# Estimates from a network trained on simulations for real and hypothetical materials (not calculations)

[ML-HSE06+SOC] interface of In0.1875Al0.8125N with Mg0.375Zn0.625O grown on GaN(0001) (remark: this method failed a lab check): hole barrier from the first layer into the second = -0.06 eV
[ML-HSE06+SOC] interface of Hg0.625Zn0.375S0.1875Se0.8125 with ZnSe grown on InAs(110) (remark: this method failed a lab check): hole barrier from the first layer into the second = 0.11 eV
[ML-HSE06+SOC] interface of In0.25Ga0.75As0.625Sb0.375 with In0.5Al0.3125Ga0.1875As0.8125P0.1875 grown on GaSb(001) (remark: this method failed a lab check): hole barrier from the first layer into the second = 0.43 eV
[ML-HSE06+SOC] In0.5625Al0.4375As/In0.875Al0.125As0.375P0.625 on AlAs0.25Sb0.75(001) (remark: this method failed a lab check): hole barrier from the first layer into the second = 0.07 eV
[ML-HSE06+SOC] interface of Al0.375Ga0.625Sb with Al0.875Ga0.125Sb grown on GaSb(001) (remark: this method failed a lab check): hole barrier from the first layer into the second = 0.23 eV
[ML-HSE06+SOC] In0.5Ga0.5P/In0.125Ga0.875As0.9375P0.0625 on Al0.75Ga0.25As(110) (remark: this method failed a lab check): hole barrier from the first layer into the second = -0.50 eV
[ML-HSE06+SOC] interface of InAs with In0.25Al0.4375Ga0.3125Sb grown on In0.125Al0.875Sb(001) (remark: this method failed a lab check): hole barrier from the first layer into the second = -0.33 eV
[ML-HSE06+SOC] interface of In0.875Al0.125P with InAs0.875P0.125 grown on InP(001) (remark: this method failed a lab check): hole barrier from the first layer into the second = -0.56 eV